Surrogate-model predictions for known or invented materials:

1. Pm-3m MgAu(111) on I4/mmm Ba2ZnN2(001): ML-r²SCAN+rVV10 with HSE06 band edges (remark: this method failed a lab check) electron injection barrier 0.4 eV
2. amorphous Hf48La45Ti7 oxide: ML-r²SCAN+rVV10 (remark: a learned potential made the glass) E<sub>form</sub> -3.7 eV per atom
3. a-SiO<sub>2</sub>/a-HfO<sub>2</sub> heterostructure with a ternary oxide interlayer of 75 cation% Li and 25 cation% Pr: ML-r²SCAN (remark: a learned potential made the glass; this method failed a lab check; the HfO2 is largely crystalline) gate threshold voltage shift -0.81 V
4. V(110) on PtSi(011) (MnP structure): ML-r²SCAN+rVV10 (remark: this method failed a lab check) interfacial work of separation 4.0 J/m^2
5. glassy nickel-iron-niobium (76 at.% Ni, 13 at.% Fe and 11 at.% Nb): ML-r²SCAN (remark: a learned potential made the glass) E<sub>form</sub> 0.0 eV per atom
6. rhombohedral ScZr<sub>3</sub>In<sub>8</sub> [R3m]: ML-r²SCAN shear modulus G 49 GPa
7. (2-1-11)-oriented trigonal MgNb<sub>2</sub>O<sub>6</sub> surface [P3]: ML-r²SCAN ionisation energy 7.6 eV
8. (001)-oriented tetragonal LaYInGa surface [P-42<sub>1</sub>m]: an ML model of the study of adsorption in HSE06 (starting from r²SCAN's structures) NH<sub>3</sub> adsorption energy (HSE06) -0.8 eV
9. orthorhombic RbTaAl<sub>6</sub>O<sub>12</sub> [Pmm2], O<sub>i</sub>: ML-r²SCAN with HSE06 band edges (remark: further charges may be stable) (+1/0) defect level above the top of the valence band 1.3 eV
10. (01-12)-oriented triple perovskite Sr<sub>3</sub>NiTa<sub>2</sub>O<sub>9</sub> surface: ML-r²SCAN r2SCAN E<sub>ad</sub>(CO) -0.6 eV
11. (001)-oriented tetragonal ErCoC surface [P4<sub>2</sub>/mmc]: ML-r²SCAN vacuum work function 2.9 eV
12. β-Al0.75In0.25GaO3/β-Al0.75Ga1.25O3 on β-Al1.5Ga0.5O3(010): an ML model of a dielectric-dependent hybrid + spin-orbit coupling (remark: this method failed a lab check) conduction band offset of the second layer with respect to the first layer 0.4 eV
13. monoclinic Na<sub>2</sub>AgNiF<sub>6</sub> [P2<sub>1</sub>/c], Ag–F exchange defect, charge: 0: ML-r²SCAN swap energy ΔE<sub>swap</sub> for two nearby atoms 2.4 eV
14. triclinic P<sub>10</sub>H<sub>14</sub>Ta<sub>2</sub>O<sub>5</sub> [P1]: ML-r²SCAN+rVV10 m<sub>e</sub>* 5 m0
15. rhombohedral SrGa<sub>2</sub>Sb<sub>2</sub>O<sub>7</sub> [R32]: ML-HSE06 high-frequency dielectric constant ε<sub>∞</sub> 3.3
16. orthorhombic Ti<sub>2</sub>PbB [Cmcm]: ML-r²SCAN B<sub>0</sub> 110 GPa